Within ML-r2SCAN meta-GGA, amorphous La43Se34Ta23 oxide (remark: a learned potential made the glass) is found to have an estimated bandgap with tail states of 3.6 eV.
Within ML-HSE06 hybrid DFT, SiAlYScO$_{x}$N$_{y}$ glass (Si:Al:Y:Sc = 46:34:10:10, O:N = 74:26) (remark: a learned potential made the glass) is found to have an estimated bandgap with tail states of 4.4 eV.
Within ML-HSE06 hybrid DFT, amorphous Si88Ti12 oxide (remark: a learned potential made the glass) is found to have an estimated bandgap with tail states of 5.4 eV.
Within ML-HSE06 hybrid DFT, amorphous La40Si27Ta19Al14 oxide (remark: a learned potential made the glass) is found to have an estimated bandgap with tail states of 5.4 eV.
Within ML-HSE06 hybrid DFT, Si$_{0.49}$Ta$_{0.38}$Al$_{0.13}$O$_{2.125}$ glass (remark: a learned potential made the glass) is found to have an estimated bandgap with tail states of 5.0 eV.
Within ML-r2SCAN meta-GGA, Ge$_{0.53}$Mg$_{0.47}$O$_{1.53}$ glass (remark: a learned potential made the glass) is found to have an estimated bandgap with tail states of 3.5 eV.
Mg$_{0.37}$Si$_{0.33}$La$_{0.3}$O$_{1.48}$ glass was studied in ML-HSE06 hybrid DFT (remark: a learned potential made the glass), where its estimated bandgap with tail states equals 5.4 eV.
GaO$_{x}$N$_{y}$ glass (O:N = 72:28) was studied in ML-HSE06 hybrid DFT (remark: a learned potential made the glass), where its estimated bandgap with tail states equals 3.2 eV.
Within ML-r2SCAN+D3, Ge$_{0.19}$As$_{0.14}$Te$_{0.67}$ glass (remark: a learned potential made the glass) is found to have an estimated electronic gap not counting tail states of 1.0 eV.
Within ML-HSE06 hybrid DFT, Ge$_{0.15}$As$_{0.29}$Te$_{0.56}$ glass (remark: a learned potential made the glass) is found to have an estimated electronic gap not counting tail states of 1.4 eV.
Within ML-r2SCAN+D3, As$_{0.29}$S$_{0.71}$ glass (remark: a learned potential made the glass) is found to have an estimated electronic gap not counting tail states of 2.2 eV.
Within ML-HSE06 hybrid DFT, amorphous Mg79Sc17Ti4 oxynitride with 37% N (remark: a learned potential made the glass) is found to have an estimated bandgap with tail states of 3.1 eV.